Within ML-r2SCAN, orthorhombic ZnHo2S4 (Pnma) (T = 300 K) is found to have an isotope-pure lattice thermal conductivity (LTC) of 4.1 W m-1 K-1.

Within ML-r2SCAN, Cd2AlTaO6 (I4/m) is found to have a conduction-band effective mass of 0.34 mₑ.

Within ML-r2SCAN, a-(SiO2)0.621(La2O3)0.207(Y2O3)0.172 (remark: a learned potential made the glass) is found to have a form. energy of -3.42 eV/atom.

rhombohedral BiYTe3 (R-3m) was studied in ML-r2SCAN+rVV10, where its E_f equals -0.93 eV/atom.

Within an ML model of a dielectric-dependent hybrid+SOC, β-Al0.75In0.25GaO3/β-Al1.25In0.5Ga0.25O3 on β-Al1.5Ga0.5O3(010) (remark: this method failed a lab check) is found to have a valence band lineup (β-Al0.75In0.25GaO3 measured from β-Al1.25In0.5Ga0.25O3) of 0.15 eV.

Within ML-r2SCAN+rVV10, tetragonal Sr4GeAs4 (P4/n) is found to have a conduction-band effective mass of 0.64 mₑ.

rhombohedral Ra2SbCl (R-3m) was studied in ML-r2SCAN+rVV10, where its conduction-band effective mass equals 0.41 mₑ.

Within ML-r2SCAN with HSE06 band edges, an AuCu3/diamond(111) Schottky contact (remark: this method failed a lab check) is found to have an n-type SBH of 4.20 eV.

the gold(100)/MnPd(110) interface was studied in ML-r2SCAN+rVV10 (remark: this method failed a lab check), where its ideal work of separation (W_sep) equals 2.97 J m-2.

triclinic C26H36N2O2 (P-1) was studied in ML-r2SCAN+rVV10, where its conduction-band effective mass equals 6.4 mₑ.

indium(110) on top of KLaO2(10-14), fit 2 was studied in ML-r2SCAN+rVV10 with HSE06 band edges (remark: this method failed a lab check), where its n-type SBH equals 2.19 eV.

orthorhombic V2Mg3S8 (Cmce) was studied in ML-r2SCAN, where its average LTC at 300 K excluding isotope scattering, from r2SCAN Boltzmann transport calculations equals 3.7 W m-1 K-1.

Within ML-r2SCAN+rVV10, Cu in dilute solid solution in rhombohedral Sb (R-3m) is found to have a heat of solution ΔH_sol from the pure element of 1.14 eV.

Within ML-RPBE, the cubic InZnPd2(110) surface (Fm-3m) is found to have a RPBE ΔE_ads(*N) of 1.65 eV.

Within ML-r2SCAN+rVV10, Bi2Mg15Te12 (R-3) is found to have a hole effective mass m_p* of 0.96 mₑ.

Within ML-r2SCAN+rVV10 with HSE06 band edges, an AlGaN2(100) [wurtzite (11-20)]/Ba2ZrS4(001) heterostructure is found to have a valence band lineup (AlGaN2 measured from Ba2ZrS4) of -0.16 eV.